Learned estimates of DFT results

ML-r2SCAN+rVV10 run on Rh(111) on C(001) (diamond structure) (remark: this method failed a lab check) finished: work of adhesion (at most twice the metal's surface energy) = 4.20 J/m²
ML-r2SCAN+rVV10 run on Ni(111) on top of rock salt-structured HfN(110) (remark: this method failed a lab check) finished: work of adhesion (at most twice the metal's surface energy) = 3.86 J/m²
ML-r2SCAN+rVV10 run on Ta(110) on top of Ta-terminated ε-Fe2N-structured Ta2N(10−11) (remark: this method failed a lab check) finished: work of adhesion (at most twice the metal's surface energy) = 4.78 J/m²
ML-r2SCAN+rVV10 run on Cu(111) on top of Ti-terminated orthorhombic perovskite-structured CaTiO3(010) (remark: this method failed a lab check) finished: work of adhesion (at most twice the metal's surface energy) = 1.09 J/m²
ML-r2SCAN+rVV10 run on Fe(110) on top of rock salt-structured VC(110) (remark: this method failed a lab check) finished: work of adhesion (at most twice the metal's surface energy) = 5.1 J/m²
ML-r2SCAN+rVV10 run on CuZn(110) on top of rock salt-structured TiN(001) (remark: this method failed a lab check) finished: work of adhesion (at most twice the metal's surface energy) = 1.63 J/m²
ML-r2SCAN+rVV10 run on Al(001) on top of orthorhombic perovskite-structured YAlO3(001) (remark: this method failed a lab check) finished: work of adhesion (at most twice the metal's surface energy) = 1.38 J/m²
ML-r2SCAN+rVV10 run on Sr(001) on top of orthorhombic perovskite-structured SrHfO3(001) (remark: this method failed a lab check) finished: work of adhesion (at most twice the metal's surface energy) = 0.84 J/m²
ML-r2SCAN+rVV10 run on Zn(0001) on top of X1 oxyorthosilicate-structured La2SiO5(−101) (remark: this method failed a lab check) finished: work of adhesion (at most twice the metal's surface energy) = 0.68 J/m²
ML-r2SCAN+rVV10 run on Pd(001) on CaO(110) (rock salt structure) (remark: this method failed a lab check) finished: work of adhesion (at most twice the metal's surface energy) = 1.84 J/m²
ML-r2SCAN+rVV10 run on Fe(110) on top of Sn-terminated orthorhombic perovskite-structured CaSnO3(010) (remark: this method failed a lab check) finished: work of adhesion (at most twice the metal's surface energy) = 2.61 J/m²
ML-r2SCAN+rVV10 run on CuAu(101) on top of Mg-terminated aluminium diboride-structured MgB2(0001) (remark: this method failed a lab check) finished: work of adhesion (at most twice the metal's surface energy) = 2.79 J/m²
ML-r2SCAN+rVV10 run on Tl(0001) on In2O3(110) (bixbyite structure) (remark: this method failed a lab check) finished: work of adhesion (at most twice the metal's surface energy) = 0.93 J/m²
ML-r2SCAN+rVV10 run on Ag(001) on top of antifluorite-structured Na2O(111) (remark: this method failed a lab check) finished: work of adhesion (at most twice the metal's surface energy) = 0.52 J/m²
ML-r2SCAN+rVV10 run on Ni(001) on top of antifluorite-structured Na2O(111) (remark: this method failed a lab check) finished: work of adhesion (at most twice the metal's surface energy) = 0.66 J/m²
ML-r2SCAN+rVV10 run on Rh(001) on top of calcium hexaboride-structured YB6(111) (remark: this method failed a lab check) finished: work of adhesion (at most twice the metal's surface energy) = 3.79 J/m²
ML-r2SCAN+rVV10 run on Fe(110) on top of FeB-structured TiSi(110) (remark: this method failed a lab check) finished: work of adhesion (at most twice the metal's surface energy) = 3.56 J/m²
ML-r2SCAN+rVV10 run on Au(001) on top of CrB-structured NbB(111) (remark: this method failed a lab check) finished: work of adhesion (at most twice the metal's surface energy) = 2.83 J/m²
ML-r2SCAN+rVV10 run on Ca(111) on Si-ended La2SiO5(010) (X1 oxyorthosilicate structure) (remark: this method failed a lab check) finished: work of adhesion (at most twice the metal's surface energy) = 0.96 J/m²
ML-r2SCAN+rVV10 run on Sn(100) on YF3(010) (β-YF3 structure) (remark: this method failed a lab check) finished: work of adhesion (at most twice the metal's surface energy) = 0.264 J/m²
ML-r2SCAN+rVV10 run on Y(0001) on top of W-terminated tungsten carbide-structured WC(0001) (remark: this method failed a lab check) finished: work of adhesion (at most twice the metal's surface energy) = 2.45 J/m²
ML-r2SCAN+rVV10 run on Pb(111) on top of In2O3(0001) (corundum type) (remark: this method failed a lab check) finished: work of adhesion (at most twice the metal's surface energy) = 0.92 J/m²
ML-r2SCAN+rVV10 run on Ir(001) on NaTaO3(120) (orthorhombic perovskite structure) (remark: this method failed a lab check) finished: work of adhesion (at most twice the metal's surface energy) = 1.32 J/m²
ML-r2SCAN+rVV10 run on Ga(010) on B-ended NbB2(0001) (aluminium diboride structure) (remark: this method failed a lab check) finished: work of adhesion (at most twice the metal's surface energy) = 2.25 J/m²